Surrogate-model predictions

GaAs [F-43m], -2 state of P_As bound to a nearest-neighbour As vacancy, zinc-blende
functional: surrogate HSE06
diffusion barrier: 2.55 eV

zinc-blende ZnTe, substitutional Sb on the Zn sublattice diffusing with a Zn vacancy with charge -1
functional: ML-estimated r2SCAN
migration barrier: 1.46 eV

fluorite CaF2, Be in interstitial configuration with charge +2
functional: surrogate r2SCAN
migration enthalpy: 0.95 eV

Ga2O3 [C2/m], substitutional Si on the O sublattice diffusing with a O vacancy in the 0 charge state, β-phase
functional: ML-estimated r2SCAN
kinetic barrier to long-range diffusion: 3.04 eV

AlAs [F-43m], vacancy-mediated Se diffusion, zinc-blende, on As's site, paired with a vacancy of As, charge -2
functional: ML-r2SCAN
hopping barrier for long-range diffusion: 2.97 eV

zinc-blende ZnSe, Zr interstitial, q = +2
functional: ML-predicted HSE06
hopping barrier for long-range diffusion: 1.38 eV

SnO [P4/nmm], S migration by the interstitial mechanism, tetragonal, charge 0
functional: ML-estimated r2SCAN
energy barrier for diffusion (excluding formation): 0.85 eV

BeO, -1 state of the As_O–V_O complex, wurtzite
functional: estimated HSE06
diffusion barrier: 4.99 eV

HfO2, Ru atom at an interstitial site, q = +4, monoclinic
functional: ML-r2SCAN
hopping barrier for long-range diffusion: 3.2 eV

Sc2O3, interstitial Zr atom in the +4 charge state, bixbyite
functional: ML-estimated r2SCAN
diffusion barrier: 2.29 eV

diamond, interstitial Co atom in the +3 charge state
functional: ML-predicted r2SCAN
energy barrier for diffusion (excluding formation): 1.92 eV

GeO2 [P42/mnm], Lu migration by the interstitial mechanism, rutile, charge +3
functional: ML-estimated HSE06
kinetic barrier to long-range diffusion: 1.58 eV

InGaZnO4, Ar_i [0], ordered crystalline
functional: ML-predicted HSE06
kinetic barrier to long-range diffusion: 0.85 eV

HfSiO4, +1 state of Br_O + V_O complex, zircon-type
functional: ML-predicted r2SCAN
activation energy for migration: 4.16 eV

SiGe [F-43m], mobile interstitial Ni with charge 0, ordered zinc-blende
functional: ML-HSE06
diffusion barrier: 0.46 eV

3C-SiC, Mo in interstitial configuration carrying total charge +3
functional: ML-predicted r2SCAN
migration barrier: 2.69 eV

Ti [P63/mmc], vacancy-mediated Se diffusion, hcp, on Ti's site, paired with a vacancy of Ti
functional: ML-r2SCAN
migration energy: 1.09 eV

Nb [Im-3m], As migration by the vacancy mechanism, bcc, on Nb's site, paired with a vacancy of Nb
functional: surrogate r2SCAN
migration barrier: 1.09 eV

W [Im-3m], Cd on the W site paired with a W vacancy, bcc
functional: ML-estimated r2SCAN
activation energy for migration: 2.08 eV

La2O3 [P-3m1], Br_i carrying total charge -1, hexagonal
functional: surrogate HSE06
hopping barrier for long-range diffusion: 0.83 eV

TiC [Fm-3m], Cl_Ti–V_Ti pair, rock-salt
functional: estimated r2SCAN
rate-limiting migration barrier: 4.71 eV

MgO [Fm-3m], interstitial N atom with charge 0, rock-salt
functional: ML-estimated r2SCAN
migration barrier: 1.45 eV

Cu2O, Al in interstitial configuration in charge state +3, cuprite
functional: estimated r2SCAN
migration enthalpy: 0.66 eV

ZnO [P63mc], migration of interstitial hydrogen, wurtzite, charge -1
functional: surrogate r2SCAN
activation energy for migration: 1.03 eV

Si2N2O, interstitial Mn atom [+3], orthorhombic
functional: ML-estimated r2SCAN
long-range migration barrier: 0.62 eV

zinc-blende GaSb, F interstitial with charge -1
functional: estimated r2SCAN
kinetic barrier to long-range diffusion: 0.91 eV

TaC [Fm-3m], cadmium migration by the vacancy mechanism, rock-salt, on Ta's site, paired with a vacancy of Ta
functional: ML-estimated r2SCAN
hopping barrier for long-range diffusion: 4.52 eV

rhombohedral YOF [R-3m, rhombohedral], interstitial vanadium diffusion, rhombohedral, net charge 0
functional: ML-r2SCAN
migration barrier: 1.49 eV

ZrO2 [P42/nmc], interstitial carbon diffusion, tetragonal, charge -2
functional: surrogate r2SCAN
long-range migration barrier: 1.64 eV

CdTe [F-43m], Mo_i in charge state +3, zinc-blende
functional: ML-r2SCAN
hopping barrier for long-range diffusion: 1.14 eV

GaP [F-43m], Y_Ga + V_Ga complex in the -3 charge state, zinc-blende
functional: estimated r2SCAN
migration barrier: 2.35 eV

ZnS [F-43m], Sc_i [+3], zinc-blende
functional: ML-predicted r2SCAN
migration energy: 1.35 eV